Surrogate-model predictions

BeO in P63mc, C_O + V_O complex with charge 0, wurtzite by ML-r2SCAN => energy barrier for diffusion (excluding formation) 3.31 eV
cubic In2O3, N at an O site next to Sb replacing an In atom by surrogate HSE06 (remark: shallow levels aren't counted) => transition level below conduction band (+6/+5) 2.11 eV
ZrSiO4 in I41/amd, missing Si atom paired with a V_Si vacancy by ML-estimated HSE06 => equilibrium binding energy at mid-gap -0.9 eV
h-BN in P63/mmc, complex of C at a site normally held by B and Sr substituting for B at nearest-neighbour separation by surrogate HSE06 (remark: shallow levels aren't counted) => transition level above valence band (+2/+1) 0.4 eV
rock-salt MgO, As substituting O and migrating via a O vacancy in charge state -1 by ML-HSE06 => migration enthalpy 4.73 eV
silicon, extra, interstitial Li atom beside a Co interstitial by surrogate HSE06 => binding energy (Fermi level at mid-gap) -0.28 eV
β-Ga2O3 in C2/m, single Al atom replacing Ga directly beside a single N atom replacing O by estimated HSE06 (remark: shallow levels aren't counted) => thermodynamic +3/+2 level above the valence band 0.88 eV
HfO2 in Pca21, carbon on the oxygen site paired with an extra, interstitial lithium atom by ML-estimated HSE06 => complex binding energy, C_O(0) + Li_i(+1) → C_O–Li_i(+1) 0.5 eV
wurtzite AlN, Al vacancy immediately neighbouring Cl at a site normally held by N by ML-predicted HSE06 => binding energy with the Fermi level at mid-gap 4.57 eV
crystalline InGaZnO4, with Ga and Zn ordered in rows, Ti_i [+3] by estimated r2SCAN => long-range migration barrier 1.16 eV
4H-SiC, Ti on the Si sublattice and H on the C sublattice on neighbouring sites by ML-estimated HSE06 => binding energy, neutral complex from neutral partners 1.16 eV
zinc-blende BAs, complex of In at a B site and interstitial F by ML-HSE06 (remark: shallow levels aren't counted) => +1/-1 level below the conduction band minimum 1.42 eV
tetragonal SrTiO3 in I4/mcm, Mg on Ti's site next to Zn on Sr's site by ML-HSE06 (remark: shallow levels aren't counted) => ε(0/-2) above the valence band maximum 0.86 eV
Hf0.5Zr0.5O2 in hafnia's polar orthorhombic form, with Hf and Zr in alternate (001) planes, vacant Zr site next to an interstitial N atom by surrogate HSE06 (remark: shallow levels aren't counted) => ε(-1/-2) − E_V 2.34 eV
Si2N2O in Cmc21, C_Si substitution paired with a Na atom at an interstitial site by surrogate HSE06 => binding energy (positive if they attract) (between neutral defects) 2.15 eV
α-quartz SiO2, Sr_Si-Na_i complex by ML-predicted HSE06 (remark: shallow levels aren't counted) => transition level below conduction band (0/-1) 5.41 eV